Machine-learning estimates, not calculations

We ran estimated r2SCAN+rVV10 on tetragonal TiAlN2(001) [rock salt (100)] on fcc Au(110) and found that its work of separation is 2.15 J/m².

We ran estimated r2SCAN+rVV10 on 4H SiC(10-10) on I41/a SrAu2O4(100) and found that its work of separation is 4.21 J/m².

When a film of V(110) on Sn-terminated CaSnO3(010) is calculated with estimated r2SCAN+rVV10 (remark: this method failed a lab check: a work of adhesion's change between two substrates), the work of separation is 4.72 J/m².

We ran estimated r2SCAN+rVV10 on F-43m HfPdSn(100) on R-3m NaScO2(10-14) and found that its work of separation is 0.76 J/m².

When P4/mmm CoPt(101) on Im-3m Ta(100) is calculated with estimated r2SCAN+rVV10, the work of separation is 4.75 J/m².

When a film of Mg(0001) on La2O3(0001) is calculated with estimated r2SCAN+rVV10 (remark: this method failed a lab check: a work of adhesion's change between two substrates), the work of separation is 0.63 J/m².

When tetragonal FePt(001) on cubic ZrRh3(111) is calculated with estimated r2SCAN+rVV10, the work of separation is 4.48 J/m².

We ran estimated r2SCAN+rVV10 on tetragonal NbP(001) on tetragonal TeO2(101) (remark: this method failed a lab check: work of separation) and found that its work of separation is 3.42 J/m².

We ran estimated r2SCAN+rVV10 on I4/mcm Zr2Ni(211) on Fm-3m LaBi(100) and found that its work of separation is 1.85 J/m².

We ran estimated r2SCAN+rVV10 on hcp Er(0001) on tetragonal FeNi(100) and found that its work of separation is 3.9 J/m².

We ran estimated r2SCAN+rVV10 on FeB-type ZrGe(001) on L12 VIr3(110) and found that its work of separation is 3.98 J/m².

When B2 HoRh(110) on AuCu3-type TmIn3(100) is calculated with estimated r2SCAN+rVV10, the work of separation is 2.42 J/m².

We ran estimated r2SCAN+rVV10 on P4/nmm LiOH(001) on P63mc CuI(11-20) and found that its work of separation is 0.18 J/m².

When hexagonal Pr(0001) on rhombohedral CdCl2(0001) is calculated with estimated r2SCAN+rVV10 (remark: this method failed a lab check: work of separation), the work of separation is 1.14 J/m².

When Fm-3m Rh2P(100) on P-421c Pd4Se(100) is calculated with estimated r2SCAN+rVV10, the work of separation is 3.58 J/m².

We ran estimated r2SCAN+rVV10 on tetragonal CuAu(101) on tetragonal Nb5Ge3(211) and found that its work of separation is 2.99 J/m².

We ran estimated r2SCAN+rVV10 on tetragonal MnPd(001) on cubic Pd3Sn(111) and found that its work of separation is 3.11 J/m².

When cubic Ir(111) on hexagonal K3Bi(0001) is calculated with estimated r2SCAN+rVV10 (remark: this method failed a lab check: work of separation), the work of separation is 1.36 J/m².

We ran estimated r2SCAN+rVV10 on bcc Mo(111) on cubic PrB6(111) and found that its work of separation is 3.13 J/m².

When tetragonal Cu2ZnSiTe4(001) on monoclinic BiSe2(100) is calculated with estimated r2SCAN+rVV10, the work of separation is 0.6 J/m².

When rock-salt NdTe(100) on orthorhombic CaTi2O4(001) is calculated with estimated r2SCAN+rVV10, the work of separation is 1.15 J/m².

We ran estimated r2SCAN+rVV10 on tetragonal Sr3Ti2O7(001) on cubic AlAs(100) and found that its work of separation is 1.64 J/m².

When tetragonal Ti5Te4(110) on zircon-type CaCrO4(101) is calculated with estimated r2SCAN+rVV10 (remark: this method failed a lab check: work of separation), the work of separation is 0.87 J/m².

When L12 Ni3Si(100) on cubic ZrRu(100) is calculated with estimated r2SCAN+rVV10, the work of separation is 4.77 J/m².